Estimates for ideal, clean interfaces

compound  functional  work of separation per unit area [J/m²]
film of NbPd3(101) [I4/mmm] on MgAu(111) [Pm-3m]  surrogate r2SCAN+rVV10  3.1